Rough figures, taken from calculations and perturbed at random

zinc-blende InP (space group F-43m), C on P's site next to a vacancy of In / approximate HSE06 (remark: C_P–v_In(0) can rearrange into a lower defect; C_P–v_In can rearrange into a lower defect; v_In(0) can rearrange into a lower defect; the host may rearrange around v_In(0); v_In can rearrange into a lower defect) / Eb (positive if bound) for neutral pair from neutral constituents 2.07 eV